The following values are all machine-learning estimates of the named functional's results, rather than calculations or measurements. Some random noise has been added.

The surrogate HSE06 functional places the complex binding energy (neutral defects, isolated defects minus complex) for the Hf-Br pair (Hf(i)–Br(O)) in rutile (titanium(IV) oxide) at -0.8 eV.
Result for arsenic incorporated on the fluorine sublattice neighboring cobalt at an interstitial site in cubic CaF<sub>2</sub>, surrogate HSE06 level, E<sub>b</sub> (neutral defects, > 0 is attractive): 4.9 eV.
For Au(001)/X2 oxyorthosilicate-structured Y<sub>2</sub>SiO<sub>5</sub>(-111) with 13.2 atoms of aluminum per square nanometre between film and substrate (remark: not checked against measurements), the surrogate r2SCAN relaxed work of adhesion is about 0.6 J/m^2.
The surrogate HSE06 number for the binding energy (positive if they attract) (between neutral defects) of a nearest-neighbor F_O–Mg_Si pair in hafnium silicate (I41/amd, No. 141) is 7.06 eV.
The predicted work of separation for an interface holding aluminum at 13.0 atoms per nm² between Rh(001) and Ga<sub>2</sub>O<sub>3</sub>(11-20) (corundum type) (remark: this method failed a lab check: a work of adhesion's change between two substrates), using surrogate r²SCAN+rVV10, is about 2.8 J/m^2.
The predicted pair binding energy for neutral defects (energy cost of separating the pair) for interstitial Cu next to interstitial Li in diamond cubic Si (Fd-3m), using surrogate HSE06, is about 0.5 eV.
Result for a cluster of two B and one Se substituted next to a vacancy in diamond cubic silicon, surrogate HSE06 level, total binding energy (energy released on assembling the neutral cluster from isolated neutral defects): 4.0 eV.
